Surrogate-model predictions

Ga on Ti's site next to Nb on Sr's site in tetragonal SrTiO3 was studied in ML-estimated HSE06, where its binding energy for all-neutral constituents equals 3.12 eV.

The Sn_Si substitutional defect adjacent to a single Pd atom replacing Si in diamond cubic Si (Fd-3m) was studied in ML-predicted HSE06, where its binding energy for Pd_Si(0) + Sn_Si(0) → Pd_Si–Sn_Si(0) equals 0.24 eV.

The Lu_Ga-Lu_Ga pair in beta-Ga2O3 (C2/m) was studied in surrogate HSE06, where its pair binding energy for a Fermi level at the host's own trapped hole's level equals -0.01 eV.

Cd in place of one Ga atom next to interstitial Ni in wurtzite GaN (P63mc) was studied in ML-predicted HSE06, where its binding energy (positive if they attract) (Fermi level at mid-gap) equals 0.85 eV.

A C dopant on an O site next to a vanadium interstitial defect in α-quartz silica was studied in estimated hybrid DFT (HSE06), where its binding energy (positive if they attract) (Fermi level at the conduction band's bottom) equals 0.5 eV.

Within surrogate HSE06, a nearest-neighbor pair of a nickel interstitial and magnesium replacing a boron atom in BN (F-43m) is found to have a binding energy of the 0 complex of 1.56 eV.

B on In's site next to C on In's site in zinc-blende InP was studied in surrogate HSE06, where its binding energy (positive if they attract) (Fermi level at the valence band's top) equals 0.1 eV.

Within ML-HSE06, the nearest-neighbour pair of the O_Hf substitutional defect and the Ba_Hf substitutional defect in monoclinic HfO2 is found to have a binding energy of the -1 complex of 2.01 eV.